{"compound": "Y3In2Al4", "space_group": "C2/m", "method": "ML-r2SCAN meta-GGA", "shear modulus [GPa]": 53}
{"compound": "NaC3O3N3H3I", "space_group": "P6_3/mmc", "method": "ML-r2SCAN meta-GGA", "shear modulus [GPa]": 9}
{"compound": "BaHoGd2O5", "space_group": "Pmma", "method": "ML-r2SCAN+U", "shear modulus [GPa]": 61}
{"compound": "HoHgPO", "space_group": "P4_2/m", "method": "ML-r2SCAN meta-GGA", "shear modulus [GPa]": 34}